Estimates, from a fitted model

Columns: ML-estimated dielectric constant; ML-estimated volume per atom V₀ [Å³ per atom]; ML-estimated band gap [eV]; ML-estimated ΔH_f [eV per atom]; ML-estimated Young's modulus [GPa]
Nd0.26Gd0.74ScO3 = 24.7, 12.77, 5.72, -3.88, 220
SrNaBi2V3O12 = 16.7, 14.74, 2.58, -2.27, 75
NaHgClO4 = 8.3, 15.17, 4.45, -0.67, 34
Sr5Ta3.17Nb0.83O15 = 33.5, 13.37, 4.19, -3.30, 170
NbS2F = 26.5, 19.28, 1.42, -1.69, 61
CuI2 = 7.9, 32.1, 1.48, -0.23, 23
Ba3Bi(PO4)3 = 12.7, 15.36, 4.01, -2.82, 80
Cs2H5O14Tb7 = 14.2, 13.70, 4.95, -2.93, 110